Estimates from a network trained on simulations for materials that may not exist (not first-principles results)

- WNa5SbSe2S6 (001) surface in I-4: ML-r2SCAN+D4 IP 5.65 eV
- BeMnSe2 in I-42d, (103) surface: ML-r2SCAN meta-GGA IP 5.87 eV
- CdGa4As4Se in R3m, (11-20) surface: ML-r2SCAN meta-GGA IP 5.34 eV
- LuKO2 (100) surface in Pmmn: ML-r2SCAN+U+rVV10 IP 3.35 eV
- AlBeNa3Si2O8 (011) surface in P21212: ML-r2SCAN meta-GGA IP 5.58 eV
- AlLiF4 (010) surface in Pbcn: ML-r2SCAN meta-GGA IP 9.35 eV
- AgNdH4 (111) surface in P4/nbm: ML-r2SCAN+rVV10 (remark: 4f levels left out) IP 4.75 eV
- AgY2CsSe4 (130) surface in Cmcm: ML-r2SCAN+rVV10 IP 4.67 eV
- VIn3O7 (10-1) surface in C2: ML-r2SCAN meta-GGA IP 7.05 eV
- Li2Tl2NpS4 in C2/m, (010) surface: ML-r2SCAN meta-GGA IP 4.82 eV
- LiAlGe2As4 in I-4, (100) surface: ML-r2SCAN meta-GGA IP 4.93 eV
- CsBi2AgSe4 in C2, (13-1) surface: ML-r2SCAN+rVV10 IP 4.64 eV
- Na2Sc2B2CrO10 (010) surface in P21/c: ML-r2SCAN+rVV10 IP 6.19 eV
- GaAl2La9S18 (01-12) surface in P3m1: ML-r2SCAN meta-GGA IP 5.33 eV
- RbC2H6SeCl (100) surface in P21/c: ML-r2SCAN+rVV10 IP 5.33 eV
- Zn4PS2I (101) surface in I-42m: ML-r2SCAN meta-GGA IP 5.97 eV
- Cs3RbAu4 in P63/mmc, (11-23) surface: ML-r2SCAN meta-GGA IP 3.08 eV
- ZnMgGeO3 (010) surface in P-1: ML-r2SCAN meta-GGA IP 5.54 eV
- RaV2P4O14 (010) surface in P-1: ML-r2SCAN+U+rVV10 IP 5.53 eV
- BeCd3Se4 (114) surface in I-42m: ML-r2SCAN meta-GGA IP 6.02 eV
- WZnO4 (11-1) surface in P21/c: ML-r2SCAN meta-GGA IP 7.63 eV
- PaK2SbO6 (311) surface in Fm-3m: ML-r2SCAN+rVV10 IP 4.84 eV
- NiSO4·H2O (111) surface in C2/c: ML-r2SCAN+U IP 7.46 eV
- Ga3SiCN3 (11-20) surface in P3m1: ML-r2SCAN meta-GGA IP 5.40 eV
- SnBa2S4 (010) surface in Pnma: ML-r2SCAN+rVV10 IP 5.87 eV
- NbGaO3 (10-11) surface in R-3: ML-r2SCAN+U IP 5.37 eV
- V2Pb2O7 (001) surface in C2: ML-r2SCAN+rVV10 IP 6.34 eV
- FrCr3Rh2S8 in C2/m, (20-1) surface: ML-r2SCAN meta-GGA IP 3.64 eV
- V2PbK2O7 (100) surface in Fmm2: ML-r2SCAN meta-GGA IP 5.26 eV
- TeO3 (10-14) surface in R-3: ML-r2SCAN meta-GGA IP 7.72 eV
- NbTiKO5 (001) surface in Pnma: ML-r2SCAN+rVV10 IP 5.98 eV
- Sr2V2O7 in P321, (0001) surface: ML-r2SCAN+rVV10 IP 6.25 eV